| crystal | space group | theory | remark | highest optical phonon frequency at Γ [cm^-1] |
|---|---|---|---|---|
| TiCl3 | C2/c | ML-r2SCAN+rVV10 | without LO-TO splitting | 364 |
| CoMnF6 | P-31c | ML-r2SCAN+U | without LO-TO splitting | 629 |
| Cu2ZnIn2S5 | Cm | ML-r2SCAN+rVV10 | without LO-TO splitting | 352 |
| CuInGeSe4 | I-4 | ML-r2SCAN+rVV10 | without LO-TO splitting | 265 |
| BaCoGe2O6 | C2/c | ML-r2SCAN+U | without LO-TO splitting | 840 |
| K3VO3Se | P21/m | ML-r2SCAN meta-GGA | without LO-TO splitting | 903 |
| Ba3Mg3CdHg6Te14 | P-1 | ML-r2SCAN+rVV10 | without LO-TO splitting | 257 |
| C9H11NO3S | P21/m | ML-r2SCAN meta-GGA | without LO-TO splitting | 3273 |